Approximate values: calculated results with some random noise added.

For the solute segregation energy ΔE_seg referenced to a bulk-like site in Si of In in place of Ge or Si at the interface of Si0.5Ge0.5 on Si(111) (1.95×10¹⁴ per cm²) (remark: the alloy is an ordered stand-in), approximate r²SCAN yields -0.25 eV.
If you need the interface segregation energy with respect to a bulk-like site in In₀.₅Ga₀.₅As for Fe substituting for Al, Ga or In at the In₀.₅Al₀.₅As/In₀.₅Ga₀.₅As(001) interface (areal density 1.44 × 10¹⁴ cm⁻²), approximate HSE06 gives about 0.05 eV.
The approximate r²SCAN interface segregation energy with respect to a bulk-like site in GaN for the copper interstitial at the interface between AlN and the GaN(0001) substrate (areal density 2.85 × 10¹⁴ cm⁻²) is about 0.23 eV.
For Mn in place of Ga or In at the interface of In0.5Ga0.5As on InP(001) (1.43×10¹⁴ per cm²), we find the approximate r²SCAN interface segregation energy with respect to a bulk-like site in InP to be about -0.1 eV.
Next is substitutional P on Ge or Si sites at the Si₀.₅Ge₀.₅/Si(001) interface (areal density 1.69 × 10¹⁴ cm⁻²) (remark: the alloy is an ordered stand-in), where approximate HSE06 puts the solute segregation energy ΔE_seg referenced to a bulk-like site in Si at -0.01 eV.
Next is selenium substituted for arsenic at the interface of Al₀.₂₅Ga₀.₇₅As grown on GaAs(001) (areal density 1.56 × 10¹⁴ cm⁻²), where approximate r²SCAN puts the interface segregation energy with respect to a bulk-like site in GaAs at about -0.12 eV.
Evaluating the interface segregation energy with respect to a bulk-like site in GaAs for Cd substituting for Ga or In at the In₀.₂₅Ga₀.₇₅As/GaAs(001) interface (areal density 1.56 × 10¹⁴ cm⁻²) with approximate HSE06 gives -0.3 eV.
Applied to Na_i at the Si₀.₅Ge₀.₅/Si(001) heterointerface (areal density 0.84 × 10¹⁴ cm⁻²) (remark: the alloy is an ordered stand-in), approximate r²SCAN gives the interface segregation energy with respect to a bulk-like site in Si₀.₅Ge₀.₅ as -0.01 eV.
The approximate r²SCAN result for the interface segregation energy with respect to a bulk-like site in AlN of antimony substituted for nitrogen at the interface of AlN grown on GaN(0001) (areal density 2.85 × 10¹⁴ cm⁻²) is about -2.04 eV.
Question: For substitutional Ga on Ge or Si sites at the Si₀.₅Ge₀.₅/Ge(001) interface (areal density 1.55 × 10¹⁴ cm⁻²) (remark: the alloy is an ordered stand-in), what is the solute segregation energy ΔE_seg referenced to a bulk-like site in Ge in approximate r²SCAN? Answer: 0.07 eV.
The approximate HSE06 result for the interface segregation energy with respect to a bulk-like site in In₀.₅Ga₀.₅P of oxygen substituted for phosphorus at the interface of In₀.₅Al₀.₅P grown on In₀.₅Ga₀.₅P(001) (areal density 1.55 × 10¹⁴ cm⁻²) is about -0.86 eV.
The short answer is that the approximate r²SCAN interface segregation energy with respect to a bulk-like site in GaAs for Cd substituting for Al or Ga at the Al₀.₂₅Ga₀.₇₅As/GaAs(001) interface (areal density 1.56 × 10¹⁴ cm⁻²) is about 0.06 eV.
The predicted interface segregation energy with respect to a bulk-like site in Si₀.₇₅Ge₀.₂₅ for F_i at the Si₀.₇₅Ge₀.₂₅/Si(110) heterointerface (areal density 1.19 × 10¹⁴ cm⁻²) (remark: the alloy is an ordered stand-in), using approximate r²SCAN, is 0.0 eV.
Method: approximate r²SCAN; property: interface segregation energy with respect to a bulk-like site in Al₀.₂₅Ga₀.₇₅As; structure: Cu as an interstitial at the interface of Al0.25Ga0.75As on GaAs(001) (0.78×10¹⁴ per cm²); value: about 0.0 eV.
